Estimated by a model fitted to DFT

P2₁/m V₂O₅(001)/P3̄m1 HfS₂(0001) interface / ML-predicted r2SCAN+rVV10 / work of separation: 0.2 J/m²
I4/m Ti4O5(100) on Im-3m Fe(100) / ML-predicted r2SCAN+rVV10 / work of separation: 3.6 J/m²
P4/mmm CuAu(001)/Fm3̄m Rb₂TeCl₆(100) interface / ML-predicted r2SCAN+rVV10 (remark: this method failed a lab check: work of separation) / work of separation: 0.4 J/m²
Cmcm TiSi₂(001)/P2/c ScNbO₄(111̄) interface / ML-predicted r2SCAN+rVV10 (remark: this method failed a lab check: work of separation) / work of separation: 1.2 J/m²
Cmcm YGe(001)/Pmmn Cu₃Al(001) interface / ML-predicted r2SCAN+rVV10 / work of separation: 2.1 J/m²
R3̄m Ca₂Pt₃O₈(0001)/P6₃/mmc K₃Bi(101̄0) interface / ML-predicted r2SCAN+rVV10 / work of separation: 1.2 J/m²
F4̄3m InP(110)/Fd3̄m Ge(100) interface / ML-predicted r2SCAN+rVV10 / work of separation: 1.3 J/m²
I4̄2d CuAlSe₂(110)/F4̄3m ZnS(110) interface / ML-predicted r2SCAN+rVV10 / work of separation: 1.3 J/m²
Pm3̄m RuAl(110)/I4/mmm La₂O₂Te(102) interface / ML-predicted r2SCAN+rVV10 (remark: this method failed a lab check: work of separation) / work of separation: 1.1 J/m²
Im3̄m Nb(100)/Fm3̄m HgPo(100) interface / ML-predicted r2SCAN+rVV10 / work of separation: 2.7 J/m²
Pnnm CrB₄(101)/I4mm BaSrTi₂O₆(110) [perovskite (100)] interface / ML-predicted r2SCAN+rVV10 (remark: this method failed a lab check: work of separation) / work of separation: 1.9 J/m²
Pmmn TaNi₃(001)/P4/nmm BiOI(001) interface / ML-predicted r2SCAN+rVV10 (remark: this method failed a lab check: work of separation) / work of separation: 0.8 J/m²
P2₁3 CoSi(100)/P4/mmm Ba₂Nb₅O₉(001) interface / ML-predicted r2SCAN+rVV10 / work of separation: 1.9 J/m²
Fm3̄m LaSb(100)/P6₃/mmc AuSn(101̄1) interface / ML-predicted r2SCAN+rVV10 / work of separation: 1.3 J/m²
film of La(001) on ZnTiO₃(101̄4) / ML-predicted r2SCAN+rVV10 (remark: this method failed a lab check: a work of adhesion's change between two substrates) / work of separation: 2 J/m²
F4̄3m Li₂AgSb(110)/R3̄m RbLuS₂(101̄1) interface / ML-predicted r2SCAN+rVV10 / work of separation: 0.5 J/m²
Fm3̄m Ag(111)/Fddd SrN₆(113) interface / ML-predicted r2SCAN+rVV10 (remark: this method failed a lab check: work of separation) / work of separation: 0.5 J/m²
P6₃mc KSnAs(101̄0)/Pm3̄m CsCl(100) interface / ML-predicted r2SCAN+rVV10 / work of separation: 0.4 J/m²
P6/mmm YCu₅(0001)/I4₁/amd Sn(101) interface / ML-predicted r2SCAN+rVV10 / work of separation: 2.2 J/m²
P2/c InNbO₄(110)/I4₁/amd TiO₂(101) interface / ML-predicted r2SCAN+rVV10 / work of separation: 1.3 J/m²
P-3m1 Pd3P2S8(0001) on R3m InSe(0001) / ML-predicted r2SCAN+rVV10 / work of separation: 0.1 J/m²
Fm-3m GeTe(100) on P4/nmm LaSF(101) / ML-predicted r2SCAN+rVV10 / work of separation: 0.9 J/m²
Im-3m Mo(110) on Fm-3m CaF2(111) / ML-predicted r2SCAN+rVV10 (remark: this method failed a lab check: work of separation) / work of separation: 0.5 J/m²
Fm-3m LuS(100) on I4/mcm Hf2Si(101) / ML-predicted r2SCAN+rVV10 / work of separation: 1.8 J/m²